Crystal; Space group; Functional; Optical anisotropy Δn (589 nm)
CsScUSe5; #63; ML-r²SCAN+rVV10 shifted to the HSE06 gap; 0.39
CaGeSe2; #15; ML-r²SCAN+rVV10 shifted to the HSE06 gap; 0.57
NaMgAl3H12; #14; ML-r²SCAN shifted to the HSE06 gap; 0.0149
YHBr2; #160; ML-r²SCAN+rVV10 shifted to the HSE06 gap; 0.078